Machine-learning estimates, not calculations

litharge-type SnO, nearest-neighbour configuration of Fe at an interstitial site and Ge substituting for Sn
functional: surrogate HSE06
remark: shallow levels aren't counted
ε(+2/+1) measured down from the conduction band edge: 0.08 eV

fluorite CaF2, Se substituting for F next to a Na atom at an interstitial site
functional: surrogate HSE06
stabilization energy of the pair in Se_F(-1) + Na_i(-1) → Se_F–Na_i(-2): 0.35 eV

bulk 2H-WS2, nearest-neighbour configuration of the Ge_W substitutional defect and a single O atom replacing S
functional: ML-predicted HSE06
Fermi-level-dependent binding energy at mid-gap: 0.17 eV

wurtzite GaN, Zr on Ga's site next to interstitial Ga
functional: surrogate HSE06
binding energy (attraction positive) for Zr_Ga(+1) + Ga_i(+1) → Zr_Ga–Ga_i(+2): -0.03 eV

ceria (CeO2) (space group Fm-3m), nearest-neighbor pair of interstitial chromium and substitutional phosphorus on the cerium sublattice
functional: ML-HSE06
binding energy of the pair in charge state +3: 1.06 eV

HfZrO4 (space group Pc), single Zr vacancy with one Co atom in an interstitial position as its nearest neighbour, an ordered alloy
functional: estimated HSE06
energy gain upon v_Zr(0) + Co_i(+2) → v_Zr–Co_i(+2): 3.19 eV

beta-Si3N4 (space group P63/m), Ti_Si-Ti_Si complex
functional: surrogate HSE06
remark: shallow levels aren't counted
0/-1 level relative to the VBM: 3.34 eV

diamond cubic Si (space group Fd-3m), interstitial Cl next to interstitial Li
functional: surrogate HSE06
remark: shallow levels aren't counted
E(+2/+1) − E_VBM: 0.67 eV